Estimates for ideal, clean interfaces

According to ML-r2SCAN+rVV10, a film of TaN(101̄1) [P6̄m2] on hexagonal BN(0001) (remark: this method failed a lab check: work of separation) has a work of separation of 0.97 J/m². According to ML-r2SCAN+rVV10, a film of NbB(001) on Y₅Ge₃(101̄0) has a work of separation of 3.27 J/m². According to ML-r2SCAN+rVV10, a film of MnPt(101) on Ti₃AlC₂(0001) has a work of separation of 4.25 J/m². At the ML-r2SCAN+rVV10 level, Pm-3m BaZrO3(110) on P42/mnm MnF2(100) shows a work of separation of 1.45 J/m². According to ML-r2SCAN+rVV10, a film of Mo₃Ge(100) on Nb₂₁S₈(100) has a work of separation of 3.78 J/m². At the ML-r2SCAN+rVV10 level, CeO₂(110) (fluorite type) with a Ca(001) overlayer (remark: this method failed a lab check: a work of adhesion's change between two substrates) shows a work of separation of 2.2 J/m². At the ML-r2SCAN+rVV10 level, Rh(001) on LaOBr(001) (matlockite structure) (remark: this method failed a lab check: a work of adhesion's change between two substrates) shows a work of separation of 0.79 J/m². At the ML-r2SCAN+rVV10 level, a film of LaH₂(111) on YCuS₂(001) (remark: this method failed a lab check: work of separation) shows a work of separation of 0.93 J/m².